Machine-learning estimates, not calculations

the cubic Na (110)/cubic Cs2SnCl6 (110) interface was studied in ML-estimated r2SCAN+rVV10 (remark: this method failed a lab check: work of separation), where its ideal work of separation equals 1.2 J/m².
the hexagonal Co (0001)/monoclinic Sr2Ru3O10 (100) interface was studied in ML-estimated r2SCAN+rVV10, where its ideal work of separation equals 2 J/m².
the hexagonal YCu5 (0001)/cubic GaSb (100) interface was studied in ML-estimated r2SCAN+rVV10 (remark: this method failed a lab check: work of separation), where its ideal work of separation equals 2 J/m².
Within ML-estimated r2SCAN+rVV10, the tetragonal ThCl4 (101)/cubic TiPtGe (110) interface is found to have an ideal work of separation of 0.9 J/m².
the Sr (001)/TiC (110) (rock salt type) interface was studied in ML-estimated r2SCAN+rVV10 (remark: this method has passed no lab check, and failed one on pairs that react), where its ideal work of separation equals 2.2 J/m².
Pm-3m HoRh(110) on Pm-3m MgAg(100) was studied in ML-estimated r2SCAN+rVV10, where its ideal work of separation equals 2.1 J/m².
the cubic YH2 (110)/trigonal Ag2BaS2 (0001) interface was studied in ML-estimated r2SCAN+rVV10 (remark: this method failed a lab check: work of separation), where its ideal work of separation equals 1.6 J/m².
Within ML-estimated r2SCAN+rVV10, the hexagonal Mg (10-11)/SnSe (111) (Cmcm) interface (remark: this method failed a lab check: work of separation) is found to have an ideal work of separation of 1.3 J/m².
Within ML-estimated r2SCAN+rVV10, the hexagonal Ti (10-10)/cubic Ca3PN (110) interface (remark: this method failed a lab check: work of separation) is found to have an ideal work of separation of 1.9 J/m².
Pb(001) on ZrC(001) (rock salt structure) was studied in ML-estimated r2SCAN+rVV10 (remark: this method has passed no lab check, and failed one on pairs that react), where its ideal work of separation equals 1 J/m².
Within ML-estimated r2SCAN+rVV10, the orthorhombic Mg2PN3 (100)/cubic Na2O (111) interface is found to have an ideal work of separation of 0.6 J/m².
P-6m2 MoC(10-10) on Cmcm TiSi2(021) was studied in ML-estimated r2SCAN+rVV10, where its ideal work of separation equals 3.4 J/m².
the orthorhombic ZrSi2 (010)/cubic CsPbBr3 (100) interface was studied in ML-estimated r2SCAN+rVV10 (remark: this method failed a lab check: work of separation), where its ideal work of separation equals 1.4 J/m².
the tetragonal SnO2 (100)/rhombohedral Sr2NI (10-11) interface was studied in ML-estimated r2SCAN+rVV10, where its ideal work of separation equals 1 J/m².
the tetragonal WSi2 (110)/W (110) (Im-3m) interface was studied in ML-estimated r2SCAN+rVV10, where its ideal work of separation equals 5.3 J/m².
the cubic AuZn (110)/orthorhombic Ru4Si3 (001) interface was studied in ML-estimated r2SCAN+rVV10, where its ideal work of separation equals 2.9 J/m².
Within ML-estimated r2SCAN+rVV10, the tetragonal Zr2Ni (110)/trigonal Co2AlSi2 (0001) interface is found to have an ideal work of separation of 4 J/m².
Within ML-estimated r2SCAN+rVV10, the orthorhombic ZrTe5 (021)/tetragonal Ti3Ge (101) interface is found to have an ideal work of separation of 2.1 J/m².
Within ML-estimated r2SCAN+rVV10, the cubic LaH2 (111)/tetragonal ZnGa2S4 (100) interface (remark: this method failed a lab check: work of separation) is found to have an ideal work of separation of 1.4 J/m².
Within ML-estimated r2SCAN+rVV10, the hexagonal Pt2Ge (11-21)/tetragonal Ta2Ni (211) interface is found to have an ideal work of separation of 4.7 J/m².
the tetragonal MgF2 (110)/hexagonal CdS (11-20) interface was studied in ML-estimated r2SCAN+rVV10, where its ideal work of separation equals 0.3 J/m².
Within ML-estimated r2SCAN+rVV10, the tetragonal YSi2 (001)/cubic AuZn (111) interface is found to have an ideal work of separation of 2.2 J/m².
Within ML-estimated r2SCAN+rVV10, the cubic LaTe (100)/tetragonal Ca4Bi2O (001) interface (remark: this method failed a lab check: work of separation) is found to have an ideal work of separation of 1.1 J/m².
Within ML-estimated r2SCAN+rVV10, the cubic ZrRu (100)/cubic HfB12 (100) interface is found to have an ideal work of separation of 5.3 J/m².
Within ML-estimated r2SCAN+rVV10, the cubic BaMoO3 (100)/orthorhombic PbZrO3 (001) interface (remark: this method failed a lab check: work of separation) is found to have an ideal work of separation of 2.5 J/m².
Within ML-estimated r2SCAN+rVV10, the tetragonal WSi2 (001)/monoclinic NdPO4 (010) interface (remark: this method failed a lab check: work of separation) is found to have an ideal work of separation of 0.9 J/m².
Within ML-estimated r2SCAN+rVV10, the Ni (001)/Cu2O (111) (cuprite type) interface (remark: this method failed a lab check: a work of adhesion's change between two substrates) is found to have an ideal work of separation of 2.6 J/m².
Within ML-estimated r2SCAN+rVV10, the orthorhombic Ti3B4 (001)/tetragonal NbIr (110) interface is found to have an ideal work of separation of 4.2 J/m².
Within ML-estimated r2SCAN+rVV10, the cubic NiMnSb (100)/cubic Ni (111) interface is found to have an ideal work of separation of 3.5 J/m².
Within ML-estimated r2SCAN+rVV10, the orthorhombic WTe2 (001)/tetragonal KN3 (100) interface (remark: this method failed a lab check: work of separation) is found to have an ideal work of separation of 0.2 J/m².
Within ML-estimated r2SCAN+rVV10, the hexagonal Ti2AlN (0001)/cubic ErMg (100) interface is found to have an ideal work of separation of 3 J/m².
I4/mmm Pt2Si(101) on Cmcm YGe3(001) was studied in ML-estimated r2SCAN+rVV10, where its ideal work of separation equals 2.6 J/m².